Neural-network predictions for real and hypothetical materials.

Formula, Method, Remark, Work of separation W_sep without relaxation [J m-2]
MoRu on amorphous ZrO2 with 4.5 O/nm² between them, ML-r²SCAN, a learned potential made the glass, 3.03
"a-HfO₂/W₃Ta interface, with 4.5 O/nm² at the interface", ML-r²SCAN, a learned potential made the glass, 3.41
SbW on amorphous Al2O3 with 7 O/nm² between them, ML-r²SCAN, a learned potential made the glass, 1.50
AgTc on amorphous HfO2, ML-r²SCAN, a learned potential made the glass, 0.64
"a-ZrO₂/crystalline Ru₃Ti interface, with 2 O/nm² at the interface", ML-r²SCAN, a learned potential made the glass, 3.38
a-ZrO₂/Co₃Ni interface, ML-r²SCAN, a learned potential made the glass, 1.94
Al3Sb on amorphous ZrO2, ML-r²SCAN, a learned potential made the glass, 1.86
a-SiO₂/IrV interface, ML-r²SCAN, a learned potential made the glass, 1.58